Estimates for ideal, clean interfaces

{"formula": "R-3 Y6WO12(10-11) on Pnma Sr2Ge(010)", "xc": "ML-estimated r²SCAN+rVV10", "separation work [J/m^2]": 1.9}
{"formula": "tetragonal WB (001) on cubic AlSb (110)", "xc": "ML-estimated r²SCAN+rVV10", "remark": "this method failed a lab check: work of separation", "separation work [J/m^2]": 1.6}
{"formula": "oP10-CrB4 (100) on trigonal TiTe2 (0001)", "xc": "ML-estimated r²SCAN+rVV10", "separation work [J/m^2]": 1.9}
{"formula": "hexagonal CdSe (11-20) on cubic antiperovskite Sr3BiN (110)", "xc": "ML-estimated r²SCAN+rVV10", "separation work [J/m^2]": 0.9}